Surrogate-model predictions

According to estimated hybrid DFT (HSE06), the F-Fe pair (F(O)–Fe(i)) in wurtzite BeO (space group P6_3mc) has a pairing energy (positive = bound) for (F(O)-Fe(i)) (q = +4) from F(O) (q = +1) + Fe(i) (q = +3) of -2.13 eV.

According to surrogate hybrid DFT (HSE06), the S-vacancy pair (S(Si)–V(Si)) in zincblende SiGe (an ordered alloy) has a pairing energy (positive = bound) for neutral pair from neutral constituents of 1.7 eV.

At the ML-hybrid DFT (HSE06) level, the Lu-Sn pair (Lu(Si)–Sn(Si)) in O4 Si1 Zr1 (space group I4_1/amd) shows a pairing energy (positive = bound) for neutral pair from neutral constituents of 0.08 eV.

At the ML-hybrid DFT (HSE06) level, Fe on B's site next to Sr on B's site in h-BN (space group P63/mmc) shows a pairing energy (positive = bound) for neutral pair from neutral constituents of 1.25 eV.

According to surrogate hybrid DFT (HSE06), Te on N's site next to Ti on Al's site in wurtzite AlN (space group P63mc) has a pairing energy (positive = bound) for (Te(N)-Ti(Al)) (q = -1) from Te(N) (q = 0) + Ti(Al) (q = -1) of 1.41 eV.

At the ML-predicted hybrid DFT (HSE06) level, the As-P pair (As(Si)–P(Si)) in zincblende SiC shows a pairing energy (positive = bound) for (As(Si)-P(Si)) (q = +2) from As(Si) (q = +1) + P(Si) (q = +1) of -0.49 eV.

At the ML-estimated hybrid DFT (HSE06) level, a defect pair of P replacing N and a vanadium interstitial in β-Si3N4 shows a pairing energy (positive = bound) for EF at the CBM of 0.39 eV.

According to surrogate hybrid DFT (HSE06), the Be-Cl pair (Be(Zn)–Cl(Se)) in zincblende ZnSe has a pairing energy (positive = bound) for neutral pair from neutral constituents of 0.1 eV.

At the ML-estimated hybrid DFT (HSE06) level, Mo on Ge's site next to Ta on Ge's site in α-quartz GeO2 (space group P3121) shows a pairing energy (positive = bound) for (Mo(Ge)-Ta(Ge)) (q = +1) from Mo(Ge) (q = 0) + Ta(Ge) (q = +1) of 0.35 eV.

At the ML-estimated hybrid DFT (HSE06) level, the vacancy-Cu pair (V(Hf)–Cu(i)) in monoclinic HfO2 shows a pairing energy (positive = bound) for neutral pair from neutral constituents of 6.87 eV.

At the surrogate hybrid DFT (HSE06) level, the Ca-Ta pair (Ca(W)–Ta(W)) in 2H-WS2 shows a pairing energy (positive = bound) for EF at midgap of -0.5 eV.

According to ML-predicted hybrid DFT (HSE06), C on O's site next to Fe on Zr's site in monoclinic ZrO2 (space group P21/c) has a pairing energy (positive = bound) for (C(O)-Fe(Zr)) (q = +2) from C(O) (q = +3) + Fe(Zr) (q = -1) of 2.58 eV.

According to surrogate hybrid DFT (HSE06), the Al-W pair (Al(Ga)–W(Ga)) in zincblende GaAs (space group F-43m) has a pairing energy (positive = bound) for (Al(Ga)-W(Ga)) (q = +1) from Al(Ga) (q = 0) + W(Ga) (q = +1) of 0.04 eV.

At the ML-predicted hybrid DFT (HSE06) level, the F-F pair (F(Te)–F(Te)) in cubic CdTe shows a pairing energy (positive = bound) for (F(Te)-F(Te)) (q = +2) from F(Te) (q = +1) + F(Te) (q = +1) of 0.23 eV.

According to estimated hybrid DFT (HSE06), Li on Mg's site next to Se on O's site in MgO (space group Fm-3m) has a pairing energy (positive = bound) for neutral pair from neutral constituents of 1.86 eV.

According to estimated hybrid DFT (HSE06), Si on O's site next to interstitial H in β-Ga2O3 (space group C2/m) has a pairing energy (positive = bound) for (Si(O)-H(i)) (q = +5) from Si(O) (q = +4) + H(i) (q = +1) of -1.1 eV.

At the estimated hybrid DFT (HSE06) level, Ga on Ti's site next to Sc on Sr's site in tetragonal SrTiO3 (space group I4/mcm) shows a pairing energy (positive = bound) for Fermi level at the host's own trapped hole's level of 0.1 eV.

At the ML-predicted hybrid DFT (HSE06) level, the Nb-Zr pair (Nb(Mo)–Zr(Mo)) in molybdenite (MoS2) (space group P6_3/mmc) shows a pairing energy (positive = bound) for (Nb(Mo)-Zr(Mo)) (q = -2) from Nb(Mo) (q = -1) + Zr(Mo) (q = -2) + h⁺ of -0.39 eV.

According to ML-predicted hybrid DFT (HSE06), the Te-Cu pair (Te(N)–Cu(i)) in wurtzite GaN (space group P6_3mc) has a pairing energy (positive = bound) for (Te(N)-Cu(i)) (q = 0) from Te(N) (q = +1) + Cu(i) (q = -1) of 1.03 eV.

At the ML-hybrid DFT (HSE06) level, the F-K pair (F(i)–K(i)) in cubic diamond (C) shows a pairing energy (positive = bound) for (F(i)-K(i)) (q = 0) from F(i) (q = -1) + K(i) (q = +1) of 1.59 eV.

According to estimated hybrid DFT (HSE06), the Ga-Cl pair (Ga(Sb)–Cl(i)) in zincblende GaSb (space group F-43m) has a pairing energy (positive = bound) for (Ga(Sb)-Cl(i)) (q = 0) from Ga(Sb) (q = -1) + Cl(i) (q = +1) of 0.97 eV.

According to estimated hybrid DFT (HSE06), the C-Cr pair (C(Se)–Cr(i)) in 2H-WSe2 has a pairing energy (positive = bound) for EF at the VBM of 1.13 eV.

At the ML-estimated hybrid DFT (HSE06) level, the Re-Na pair (Re(Si)–Na(i)) in diamond cubic Si (space group Fd-3m) shows a pairing energy (positive = bound) for (Re(Si)-Na(i)) (q = +2) from Re(Si) (q = +1) + Na(i) (q = +1) of -0.08 eV.

According to ML-predicted hybrid DFT (HSE06), the B-Zr pair (B(In)–Zr(In)) in bixbyite In2O3 (space group Ia-3) has a pairing energy (positive = bound) for neutral pair from neutral constituents of 0.19 eV.